Crystal & Symmetry & Theory & Result \\
\hline
LaBi2Ge2 & P4/nmm & ML-DFT-r2SCAN & average volume per atom 28.4 Å3/atom \\
GdZr$_2$Fe$_2$Au$_4$ & P6$_3$/m, No. 176 & ML-DFT-r2SCAN & average volume per atom 18.8 Å3/atom \\
CaY2PdO6 & P21/c & ML-r2SCAN shifted to the HSE06 gap & direct absorption edge (α = 1 μm⁻¹) 3.72 eV \\
Ta$_6$Te$_{14}$Ir$_2$Ru$_3$W & P1, No. 1 & ML-r2SCAN+rVV10 & spin polarization ratio at the Fermi energy (absolute value) 5.4 % \\